# Neural-network predictions for real and hypothetical materials (not calculations)

ML-DFT (r2SCAN) run on Al7BP8 (Cm), neutral Al vacancy, Al-rich finished: ΔE_f = 4.83 eV